Calculated results with some random noise added

Within approximate HSE, Cl_O–Mg_Al in alpha-Al2O3 (space group R-3c, No. 167) is found to have a binding energy Eb (Cl_O (q = +1) + Mg_Al (q = -1) ⇌ (Cl_O-Mg_Al) (q = 0), positive means attraction) of 0.84 eV.
C on O's site next to Mo on In's site in bixbyite In2O3 (space group Ia-3) was studied in approximate HSE (remark: a level of C_O–Mo_In may be missing), where its binding energy Eb (neutral pair from neutral constituents, positive means attraction) equals 1.88 eV.
Within approximate HSE, Al_Hf–Ta_Hf in monoclinic HfO2 (space group P2_1/c, No. 14) is found to have a trap level Et − Ev (0/+1) of 0.44 eV.
F_S–O_S in 2H-MoS2 was studied in approximate HSE, where its binding energy Eb (F_S (q = -1) + O_S (q = 0) ⇌ (F_S-O_S) (q = -1), positive means attraction) equals 0.23 eV.
Within approximate HSE, C_O–Sc_Hf in monoclinic ordered Hf0.5Zr0.5O2 (space group Pc, No. 7) (an ordered alloy) is found to have a trap level Et − Ev (-3/-1) of 3.59 eV.
Within approximate HSE, F_C–N_i in 4H-SiC (remark: F_C–N_i(+2) can rearrange into a lower defect; F_C–N_i can rearrange into a lower defect) is found to have a trap depth Ec − Et (+1/+2) of 2.84 eV.
Within approximate HSE, C_B–O_N in h-BN is found to have a binding energy Eb (Fermi level at the conduction band minimum, positive means attraction) of 2.16 eV.
Diffusion of N-site O via N vacancies in wurtzite GaN (q=+2) was studied in approximate r²SCAN (remark: The guest and the vacancy have formal charges of one sign, so they may repel, and be kept together only by the definition), where its (0 0 1) in-plane migration barrier equals 4.25 eV.
Within approximate HSE, Al_Zr–Ga_Zr in monoclinic ZrO2 is found to have a trap level Et − Ev (-2/0) of 1.89 eV.
C_O–Li_i in beta-Ga2O3 was studied in approximate HSE, where its binding energy Eb (neutral pair from neutral constituents, positive means attraction) equals 0.75 eV.
Within approximate r²SCAN, Pd_i migration in ordered zincblende Si0.5Ge0.5 (q=0) is found to have an E_mig for 3D diffusion of 0.58 eV.
Ga_Ti–Ga_Ti in rutile TiO2 (space group P4_2/mnm, No. 136) was studied in approximate HSE (remark: sensitive to the host's soft mode; Ga_Ti–Ga_Ti can rearrange into a lower defect), where its binding energy Eb (neutral pair from neutral constituents, positive means attraction) equals 0.16 eV.
Diffusion of Co-site Ge via Co vacancies in fluorite-type CoSi2 was studied in approximate r²SCAN (remark: In r2SCAN the search met a form with two or more host atoms on other elements' sites, 1.7 eV under the path's top), where its E_mig for 3D diffusion equals 2.58 eV.
Within approximate HSE, N_O–Si_Y in cubic Y2O3 (space group Ia-3, No. 206) (remark: N_O–Si_Y(+5) has rearranged away from the named sites; N_O–Si_Y(+5) may not be converged) is found to have a trap level Et − Ev (+4/+5) of 0.38 eV.
Within approximate HSE, Al_Mg–N_O in cubic MgO (space group Fm-3m, No. 225) (remark: Al_Mg–N_O(+4) may not be converged) is found to have a trap level Et − Ev (+2/+4) of -0.13 eV.
Within approximate HSE, N on O's site next to N on O's site in HfSiO4 (space group I41/amd) (remark: the host may rearrange around N_O–N_O(+3); N_O(+5) may not be converged; the host may rearrange around N_O(+5)) is found to have a binding energy Eb (Fermi level at the valence band maximum, positive means attraction) of -2.81 eV.
Within approximate HSE, Si_Ga–Te_As in zincblende GaAs (space group F-43m, No. 216) is found to have a trap depth Ec − Et (0/+2) of 0.55 eV.
An Al_C center in diamond (C) was studied in approximate HSE, where its trap level Et − Ev (0/+1) equals -0.12 eV.
Within approximate r²SCAN, diffusion of Ni-site Mn via Ni vacancies in orthorhombic NiSi is found to have an E_mig for 3D diffusion of 2.29 eV.
O_P–Si_Ga in zincblende GaP was studied in approximate HSE, where its binding energy Eb (O_P (q = -1) + Si_Ga (q = +1) ⇌ (O_P-Si_Ga) (q = 0), positive means attraction) equals 1.16 eV.
Within approximate HSE, C_O–Cu_i in alpha-quartz SiO2 is found to have a binding energy Eb (C_O (q = -1) + Cu_i (q = +1) ⇌ (C_O-Cu_i) (q = 0), positive means attraction) of 3.08 eV.
Within approximate HSE, Vac_Zn–Vac_Zn in wurtzite ZnO (remark: the host may rearrange around v_Zn–v_Zn(0); the host may rearrange around v_Zn–v_Zn(-1)) is found to have a trap level Et − Ev (-1/0) of 1.12 eV.
Within approximate HSE, Sn_In–W_In in monoclinic ZnGaInO4 (space group P2/m, No. 10) (an ordered alloy) is found to have a binding energy Eb (Sn_In (q = +1) + W_In (q = +2) ⇌ (Sn_In-W_In) (q = +3), positive means attraction) of -0.98 eV.
Within approximate HSE, C_N–Ti_Al in wurtzite AlN is found to have a binding energy Eb (Fermi level at the conduction band minimum, positive means attraction) of -0.38 eV.